Estimates for ideal, clean interfaces

- P63/mmc Tl(10-11) on P-3m1 PtS2(0001): ML-r2SCAN+rVV10 (remark: this method failed a lab check: work of separation) work of interfacial separation 0.64 J/m^2